Estimates for ideal, clean interfaces

[estimated r2SCAN+rVV10] Pm-3m MgPd(100) on Fm-3m SrO(100) (remark: this method failed a lab check: work of separation): work of interfacial separation = 1.07 J m⁻²
[estimated r2SCAN+rVV10] hexagonal Ti₂InN(0001) grown on cubic KCl(100) (remark: this method failed a lab check: work of separation): work of interfacial separation = 0.38 J m⁻²